Neural-network predictions for known or invented materials:

ML-r²SCAN+rVV10 predicts that amorphous Mo59Si41 oxide (remark: a learned potential made the glass) has a formation energy of -2.50 eV atom⁻¹.

ML-r²SCAN predicts that amorphous W–Ta–B–N (49 at.% W, 3 at.% Ta, 43 at.% B and 5 at.% N) (remark: a learned potential made the glass) has a formation energy of 0.00 eV atom⁻¹.